Predictions of a model fitted to DFT for known or invented materials (not calculations).

- monoclinic Cu$_4$RhGa intermetallic in P2$_1$/m, (001) surface: ML-r²SCAN r²SCAN ΔE$_{ads}$(H) -0.38 eV
- PbS(100)/BAsO$_4$(100) interface: ML-r²SCAN+rVV10 with HSE06 band edges E$_v$(PbS) - E$_v$(BAsO$_4$) 6.20 eV